# Properties predicted by machine learning for possibly hypothetical materials (not first-principles results)

* crystalline Hf3NbC4 deposited on a-Al2O3: ML-r2SCAN (remark: a learned potential made the glass) work per unit area to separate the interface without relaxation 1.36 J/m²
* AlSn deposited on a-HfSiO4: ML-r2SCAN (remark: a learned potential made the glass) work per unit area to separate the interface without relaxation 0.71 J/m²
* crystalline Co3Au on amorphous HfO2 with 2 O/nm² between them: ML-r2SCAN (remark: a learned potential made the glass) work per unit area to separate the interface without relaxation 1.84 J/m²
* Ti3Pt deposited on a-HfO2, with 7 O/nm² at the interface: ML-r2SCAN (remark: a learned potential made the glass) work per unit area to separate the interface without relaxation 3.77 J/m²